README: all listed values are machine-learned estimates of what the stated method would give and should not be cited as calculations or measurements. Some random noise has been added.

The estimated r2SCAN data give the relaxed separation work (lower of the values for leaving the impurity on the film or on the substrate) for W(110) on α-cristobalite-type SiO2(111) with Cr impurities at 5.7e14 cm⁻² trapped beneath the film (remark: not checked against measurements) as about 1.4 J/m2.
The table lists the estimated r2SCAN+rVV10 interfacial work of separation (both surfaces relaxed, impurity retained by the one that binds it more strongly) for W(110) on LaPO4(010) (monazite structure) with 7.0 atoms of Cl per square nanometre where the two meet (remark: this method failed a lab check: a work of adhesion's change between two substrates) as 0.5 J/m².
The short answer is that the estimated r2SCAN relaxed work of adhesion for an overlayer of Be(0001) on Mo-ended rhombohedral MoB2-type MoB2(0001) with 1.3e15 B atoms per square centimetre at the buried interface (remark: not checked against measurements) is 3.4 J/m2.
The estimated r2SCAN+rVV10 data give the relaxed work of separation (impurity left on the energetically preferred surface) for an overlayer of Cu3Au(111) on VB(101) (CrB structure) with B at a dose of 8.9e14 cm^-2 at the buried interface (remark: this method has passed no lab check, and failed one on pairs that react) as about 3.06 J/m2.
